Surrogate-model predictions

Formula & Symmetry & System & Method & Result \\
\hline
α-quartz O$_{2}$Si & - & Na substituting for Si next to Ge substituting for Si & ML-hybrid DFT (HSE06) & pair binding energy for Ge$_{Si}^{×}$ + Na$_{Si}^{•}$ -> (Ge$_{Si}$–Na$_{Si}$)$^{•}$ (positive if bound) 0.46 eV \\
wurtzite GaN & - & interstitial Li next to interstitial Cr & ML-estimated hybrid DFT (HSE06) & pair binding energy for Cr$_{i}^{••}$ + Li$_{i}^{•}$ -> (Cr$_{i}$–Li$_{i}$)$^{•••}$ (positive if bound) -0.64 eV \\
HfSiO4 & I41/amd & Ge on Si's site next to S on O's site & ML-hybrid DFT (HSE06) & pair binding energy for Ge$_{Si}$′′ + S$_{O}^{×}$ -> (Ge$_{Si}$–S$_{O}$)′′ (positive if bound) 0.97 eV \\
diamond cubic Si & Fd$\bar{3}$m & interstitial vanadium next to interstitial Co & surrogate hybrid DFT (HSE06) & pair binding energy for Co$_{i}^{•}$ + vanadium$_{i}^{•}$ -> (Co$_{i}$–vanadium$_{i}$)$^{••}$ (positive if bound) 0.06 eV \\
ZB InP & - & O substituting for P next to K substituting for In & estimated hybrid DFT (HSE06) & pair binding energy for K$_{In}$′′ + O$_{P}^{•}$ -> (K$_{In}$–O$_{P}$)′ (positive if bound) 1.92 eV \\
4H-CSi & P6$_{3}$mc & Ga substituting for C next to F substituting for C & ML-predicted hybrid DFT (HSE06) & pair binding energy for E$_{F}$ at the VBM (positive if bound) 0.18 eV \\
2H-MoS2 & P63/mmc & C on S's site next to Y on Mo's site & ML-predicted hybrid DFT (HSE06) & pair binding energy for neutral defects (positive if bound) 0.88 eV \\
cubic diamond (C) & - & interstitial H next to a Zn substitutional & ML-estimated hybrid DFT (HSE06) & pair binding energy for Zn$_{C}$′ + H$_{i}^{×}$ -> (Zn$_{C}$–H$_{i}$)′ (positive if bound) 3.47 eV \\
beta-N$_{4}$Si$_{3}$ & P6$_{3}$/m & Zr substituting for Si next to Al substituting for Si & ML-hybrid DFT (HSE06) & pair binding energy for E$_{F}$ at the CBM (positive if bound) -0.94 eV \\
wurtzite AlN & - & interstitial Be next to As substituting for Al & ML-predicted hybrid DFT (HSE06) & pair binding energy for As$_{Al}^{••}$ + Be$_{i}^{••}$ -> (As$_{Al}$–Be$_{i}$)$^{••••}$ (positive if bound) -2.12 eV \\
diamond-cubic Ge & Fd$\bar{3}$m & interstitial N next to a Sn substitutional & estimated hybrid DFT (HSE06) & pair binding energy for E$_{F}$ at the CBM (positive if bound) 0.08 eV \\
θ-Al$_{2}$O$_{3}$ & C2/m & interstitial K next to Mn substituting for Al & ML-hybrid DFT (HSE06) & pair binding energy for Mn$_{Al}^{×}$ + K$_{i}^{•}$ -> (Mn$_{Al}$–K$_{i}$)$^{•}$ (positive if bound) 0.23 eV \\
MgO & Fm-3m & Li on Mg's site next to interstitial Mn & ML-estimated hybrid DFT (HSE06) & pair binding energy for Li$_{Mg}$′ + Mn$_{i}^{×}$ -> (Li$_{Mg}$–Mn$_{i}$)′ (positive if bound) 0.36 eV \\
HfZrO4 & Pc & Fe on Zr's site next to Sr on Hf's site, an ordered alloy & ML-predicted hybrid DFT (HSE06) & pair binding energy for E$_{F}$ at midgap (positive if bound) -0.06 eV \\
hexagonal La$_{2}$O$_{3}$ & P$\bar{3}$m1 & interstitial Li next to Hf substituting for La & surrogate hybrid DFT (HSE06) & pair binding energy for Hf$_{La}^{•}$ + Li$_{i}^{•}$ -> (Hf$_{La}$–Li$_{i}$)$^{••}$ (positive if bound) 0.28 eV \\
cubic In$_{2}$O$_{3}$ & - & interstitial Cl next to Ge substituting for In & surrogate hybrid DFT (HSE06) & pair binding energy for Ge$_{In}^{•}$ + Cl$_{i}^{•}$ -> (Ge$_{In}$–Cl$_{i}$)$^{••}$ (positive if bound) -0.14 eV \\